Machine-learning estimates, not calculations

Formula  Method  Remark  W_sep [J/m²]
SrPd₅(101̄0) [P6/mmm]/barium hydride bromide (001) [P4/nmm]  ML-estimated r2SCAN+rVV10  this method failed a lab check: work of separation  0.73
Zr₅Te₄(100) [I4/m]/hafnium ditelluride (0001) [P3̄m1]  ML-estimated r2SCAN+rVV10  -  0.3
La₁₀Si₈O₃(101̄0) [P6/mmm]/molybdenum dioxide (010) [P2₁/c]  ML-estimated r2SCAN+rVV10  -  1.82
Pm-3m KZnF3(100) on P63/mmc MoSe2(0001)  ML-estimated r2SCAN+rVV10  -  0.44
Pbca PdS2(001) on Fm-3m Ba2MgWO6(100)  ML-estimated r2SCAN+rVV10  -  0.66
Ti₂GaC(0001) [P6₃/mmc]/LiPd(101̄1) [P6̄m2]  ML-estimated r2SCAN+rVV10  -  3.44
ruthenium aluminide (110) [Pm3̄m]/lanthanum scandate (100) [Pnma]  ML-estimated r2SCAN+rVV10  this method failed a lab check: work of separation  1.62
SiC₂N₄(100) [Pn3̄m]/potassium hexachloroplatinate (100) [Fm3̄m]  ML-estimated r2SCAN+rVV10  -  0.76
Gd₂BiO₂(103) [I4/mmm]/Ti₂AlN(0001) [P6₃/mmc]  ML-estimated r2SCAN+rVV10  -  3.05
TiAlN₂(110) [P4/mmm] [rock salt (100)]/Nb₄N₅(100) [I4/m]  ML-estimated r2SCAN+rVV10  -  1.79
Pb-terminated lead titanate (100) covered by copper(001)  ML-estimated r2SCAN+rVV10  this method failed a lab check: a work of adhesion's change between two substrates  0.86
NaTmS₂(101̄4) [R3̄m]/LiC(011) [Immm]  ML-estimated r2SCAN+rVV10  -  0.53
MgPd(110) [Pm3̄m]/silica(101̄1) [P3₂21]  ML-estimated r2SCAN+rVV10  this method failed a lab check: work of separation  2.4
I4/mmm Ca4As2O(001) on I4/mmm Ca4Bi2O(001)  ML-estimated r2SCAN+rVV10  -  1.22
tungsten(110) [Im3̄m]/ruthenium diboride (110) [Pmmn]  ML-estimated r2SCAN+rVV10  -  5.27
BaPd(010) [Cmcm]/yttrium platinum antimonide (110) [F4̄3m]  ML-estimated r2SCAN+rVV10  this method failed a lab check: work of separation  1.26
tungsten ditelluride (001) [Pmn2₁]/boron phosphate (100) [I4̄]  ML-estimated r2SCAN+rVV10  this method failed a lab check: work of separation  0.18
Ca-terminated calcium zirconate (010) covered by magnesium(0001)  ML-estimated r2SCAN+rVV10  this method failed a lab check: a work of adhesion's change between two substrates  0.93
Zr₅Te₄(100) [I4/m]/cesium lead chloride (110) [Pm3̄m]  ML-estimated r2SCAN+rVV10  this method failed a lab check: work of separation  0.49
gallium oxide (011̄2) [R3̄c]/hafnium trisulfide (001) [P2₁/m]  ML-estimated r2SCAN+rVV10  -  0.38
indium(101) [I4/mmm]/barium hexafluoronickelate(IV) (112̄0) [R3̄m]  ML-estimated r2SCAN+rVV10  this method failed a lab check: work of separation  1.89
nickel monoaluminide (111) [Pm3̄m]/hafnium oxide (001) [P4₂/nmc]  ML-estimated r2SCAN+rVV10  this method failed a lab check: work of separation  1.41
LaGa₂(101̄1) [P6/mmm]/hafnium diboride (0001) [P6/mmm]  ML-estimated r2SCAN+rVV10  -  3.26
YAg(111) [Pm3̄m]/FeAl₃Si₂(001) [Pbcn]  ML-estimated r2SCAN+rVV10  -  2.96
P6/mmm ScB2(10-11) on Imma BaPbO3(121)  ML-estimated r2SCAN+rVV10  this method failed a lab check: work of separation  5.71
Ti₂GaC(0001) [P6₃/mmc]/Cu₂CdGeTe₄(103) [I4̄2m]  ML-estimated r2SCAN+rVV10  this method failed a lab check: work of separation  3.28
thorium mononitride (100) [Fm3̄m]/manganese phosphorus trisulfide (001) [C2/m]  ML-estimated r2SCAN+rVV10  this method failed a lab check: work of separation  1.41
P6/mmm TiB2(0001) on R-3m Ba3Nb2O8(01-12)  ML-estimated r2SCAN+rVV10  this method failed a lab check: work of separation  1.75
magnesium bromide (0001) [P3̄m1]/calcium tungstate (101) [I4₁/a]  ML-estimated r2SCAN+rVV10  -  0.25
R-3m Sr3V2O8(01-12) on R-3 ZnSnF6(01-12)  ML-estimated r2SCAN+rVV10  -  0.85
PaAs(100) [Fm3̄m]/Pd₃Sn(111) [Pm3̄m]  ML-estimated r2SCAN+rVV10  -  2.43
silver aluminate (101̄0) [P6₃/mmc]/calcium selenide (100) [Fm3̄m]  ML-estimated r2SCAN+rVV10  -  0.5